Surrogate-model predictions

NdPt2(111) (Fd-3m)/CaAg(010) (Cmcm) stack
functional: estimated r²SCAN+rVV10
work of separation: 2.1 J m⁻²

Mn2Au(001) (I4/mmm)/Zn(0001) (P6_3/mmc) stack
functional: estimated r²SCAN+rVV10
work of separation: 2.5 J m⁻²

Fm-3m Pb(100) on I41/a BaMoO4(001)
functional: estimated r²SCAN+rVV10
remark: this method failed a lab check: work of separation
work of separation: 0.3 J m⁻²

Pd7Se4(100) (P2_12_12)/Cr2O3(01-12) (R-3c) stack
functional: estimated r²SCAN+rVV10
remark: this method failed a lab check: work of separation
work of separation: 1.3 J m⁻²

P4/nmm WO3(001) on Pm-3m K3OI(100)
functional: estimated r²SCAN+rVV10
work of separation: 2.2 J m⁻²

Pd3Te2(010) (Cmcm)/InGaP2(112) (P-4m2) [zincblende (110)] stack
functional: estimated r²SCAN+rVV10
remark: this method failed a lab check: work of separation
work of separation: 1.3 J m⁻²

P-3m1 TiTe2(0001) on Fm-3m Al(111)
functional: estimated r²SCAN+rVV10
work of separation: 0.6 J m⁻²

CoGe(100) (C2/m)/NbSb2(20-1) (C2/m) stack
functional: estimated r²SCAN+rVV10
work of separation: 1.9 J m⁻²

AgCl(100) (Fm-3m)/RuAl2(001) (Fddd) stack
functional: estimated r²SCAN+rVV10
work of separation: 1.2 J m⁻²

Hf(10-11) (P6_3/mmc)/TiB(001) (Pnma) stack
functional: estimated r²SCAN+rVV10
work of separation: 5.4 J m⁻²

Cu(110) (Fm-3m)/TaAs(103) (I4_1md) stack
functional: estimated r²SCAN+rVV10
work of separation: 2.4 J m⁻²

TiW(110) (Fd-3m) [bcc (110)]/InAs(100) (F-43m) stack
functional: estimated r²SCAN+rVV10
remark: this method failed a lab check: work of separation
work of separation: 2.7 J m⁻²

P21/c MoO2(100) on Im-3m Ta(110)
functional: estimated r²SCAN+rVV10
work of separation: 3.5 J m⁻²

HfRu(111) (Pm-3m)/InSe(0001) (P-6m2) stack
functional: estimated r²SCAN+rVV10
remark: this method failed a lab check: work of separation
work of separation: 1.8 J m⁻²

Ta2C(01-11) (P-3m1)/LaPd3(110) (Pm-3m) stack
functional: estimated r²SCAN+rVV10
work of separation: 3.2 J m⁻²

VH2(110) (Fm-3m)/W(110) (Pm-3n) stack
functional: estimated r²SCAN+rVV10
work of separation: 4.7 J m⁻²

Fm-3m NiSi2(110) on R-3 MgTiO3(01-12)
functional: estimated r²SCAN+rVV10
remark: this method failed a lab check: work of separation
work of separation: 1 J m⁻²

Pd3S(111) (Cmcm)/In(101) (I4/mmm) stack
functional: estimated r²SCAN+rVV10
work of separation: 2.8 J m⁻²

I-4 Cu2ZnGeTe4(100) on Fm-3m CaS(100)
functional: estimated r²SCAN+rVV10
work of separation: 0.2 J m⁻²

Tl(0001)/Mo-terminated Mo2B(001) stack
functional: estimated r²SCAN+rVV10
remark: this method has passed no lab check, and failed one on pairs that react
work of separation: 2.1 J m⁻²

Ni5Ge3(100) (C2)/InSe(0001) (P-6m2) stack
functional: estimated r²SCAN+rVV10
remark: this method failed a lab check: work of separation
work of separation: 0.9 J m⁻²

Ca(110) (Fm-3m)/Mg2GeO4(110) (Fd-3m) stack
functional: estimated r²SCAN+rVV10
remark: this method failed a lab check: work of separation
work of separation: 2.9 J m⁻²

ScGe(111) (Cmcm)/Hf(0001) (P6_3/mmc) stack
functional: estimated r²SCAN+rVV10
work of separation: 3.1 J m⁻²

YPt2(110) (Fd-3m)/RbSmO2(10-14) (R-3m) stack
functional: estimated r²SCAN+rVV10
remark: this method failed a lab check: work of separation
work of separation: 1.3 J m⁻²